Estimates for ideal, clean interfaces

Within surrogate r2SCAN+rVV10, Mg<sub>2</sub>NF(001) (I4<sub>1</sub>/amd)/PbSe(100) (Fm-3m) is found to have a W<sub>sep</sub> of 1.11 J/m2.
Within surrogate r2SCAN+rVV10, I41/amd Mo2N(100) on I-43d Y2C3(100) is found to have a W<sub>sep</sub> of 2.35 J/m2.
Within surrogate r2SCAN+rVV10, TaO<sub>2</sub>(101) (P4<sub>2</sub>/mnm)/Pd(110) (Fm-3m) is found to have a W<sub>sep</sub> of 3.36 J/m2.
Cr<sub>3</sub>C<sub>2</sub>(101) (Pnma)/Ru<sub>2</sub>B<sub>3</sub>(10-10) (P6<sub>3</sub>/mmc) was studied in surrogate r2SCAN+rVV10, where its W<sub>sep</sub> equals 5.12 J/m2.
Be(0001) on LaGaO3(100) (orthorhombic perovskite structure) was studied in surrogate r2SCAN+rVV10 (remark: this method failed a lab check: a work of adhesion's change between two substrates), where its W<sub>sep</sub> equals 1.36 J/m2.
Within surrogate r2SCAN+rVV10, Ti(0001) (P6<sub>3</sub>/mmc)/MnPt(001) (P4/mmm) is found to have a W<sub>sep</sub> of 4.62 J/m2.
Within surrogate r2SCAN+rVV10, R-3 ZnGeO3(0001) on Fm-3m Li2O(111) is found to have a W<sub>sep</sub> of 1.18 J/m2.
Within surrogate r2SCAN+rVV10, Ca(001) on W-ended W2B(001) (CuAl2 structure) (remark: this method has passed no lab check, and failed one on pairs that react) is found to have a W<sub>sep</sub> of 2.49 J/m2.
Sn(101) (I4<sub>1</sub>/amd)/Bi<sub>2</sub>O<sub>2</sub>Se(112) (I4/mmm) was studied in surrogate r2SCAN+rVV10 (remark: this method failed a lab check: work of separation), where its W<sub>sep</sub> equals 0.66 J/m2.
ZrS(001) (P4/nmm)/Pb<sub>2</sub>ZrTiO<sub>6</sub>(110) (I4mm) [perovskite (100)] was studied in surrogate r2SCAN+rVV10 (remark: this method failed a lab check: work of separation), where its W<sub>sep</sub> equals 0.89 J/m2.
Within surrogate r2SCAN+rVV10, YGe<sub>3</sub>(001) (Cmcm)/SrAu<sub>2</sub>O<sub>4</sub>(100) (I4<sub>1</sub>/a) (remark: this method failed a lab check: work of separation) is found to have a W<sub>sep</sub> of 3.33 J/m2.
Within surrogate r2SCAN+rVV10, HfSi(001) (Pnma)/FeB(210) (Pnma) is found to have a W<sub>sep</sub> of 2.69 J/m2.
Within surrogate r2SCAN+rVV10, HoTe(100) (Fm-3m)/MgF<sub>2</sub>(100) (P4<sub>2</sub>/mnm) (remark: this method failed a lab check: work of separation) is found to have a W<sub>sep</sub> of 0.59 J/m2.
ZrRu(100) (Pm-3m)/Ba<sub>3</sub>GeO(010) (Pnma) was studied in surrogate r2SCAN+rVV10 (remark: this method failed a lab check: work of separation), where its W<sub>sep</sub> equals 1.66 J/m2.
Co<sub>2</sub>MnSi(111) (Fm-3m)/Pr<sub>2</sub>O<sub>3</sub>(01-11) (P-3m1) was studied in surrogate r2SCAN+rVV10 (remark: this method failed a lab check: work of separation), where its W<sub>sep</sub> equals 2.04 J/m2.
Ge(100) (Fd-3m)/SrZrO<sub>3</sub>(001) (Pnma) was studied in surrogate r2SCAN+rVV10, where its W<sub>sep</sub> equals 1.21 J/m2.
Zr<sub>3</sub>Ge(100) (P4<sub>2</sub>/n)/SnO(001) (P4/nmm) was studied in surrogate r2SCAN+rVV10 (remark: this method failed a lab check: work of separation), where its W<sub>sep</sub> equals 1.58 J/m2.
Within surrogate r2SCAN+rVV10, Fm-3m RaF2(111) on F-43m GaAs(111)B is found to have a W<sub>sep</sub> of 0.98 J/m2.
Within surrogate r2SCAN+rVV10, Co<sub>2</sub>MnSi(110) (Fm-3m)/LiO(0001) (P6<sub>3</sub>/mmc) (remark: this method failed a lab check: work of separation) is found to have a W<sub>sep</sub> of 2.23 J/m2.
PrPt<sub>2</sub>(100) (Fd-3m)/Hf<sub>3</sub>Al<sub>3</sub>C<sub>5</sub>(0001) (P6<sub>3</sub>/mmc) was studied in surrogate r2SCAN+rVV10, where its W<sub>sep</sub> equals 3.24 J/m2.
Within surrogate r2SCAN+rVV10, ThSe(100) (Fm-3m)/ZnTe(100) (F-43m) (remark: this method failed a lab check: work of separation) is found to have a W<sub>sep</sub> of 1.14 J/m2.
Within surrogate r2SCAN+rVV10, the NiGe(210)–Ba(110) interface (remark: this method has passed no lab check, and failed one on pairs that react) is found to have a W<sub>sep</sub> of 2.15 J/m2.
Within surrogate r2SCAN+rVV10, Mo<sub>3</sub>Ga(110) (Pm-3n)/TaN(11-20) (P-6m2) is found to have a W<sub>sep</sub> of 4.67 J/m2.
Within surrogate r2SCAN+rVV10, Nb<sub>3</sub>Al<sub>2</sub>C(100) (P4<sub>1</sub>32)/CaO<sub>2</sub>(001) (I4/mmm) (remark: this method failed a lab check: work of separation) is found to have a W<sub>sep</sub> of 7.82 J/m2.